Predictions of a model fitted to DFT for known or invented materials (not simulated directly).

[an ML model of a learned potential] a-Ga28.8Y11.2O60: density = 4.5 g/cm³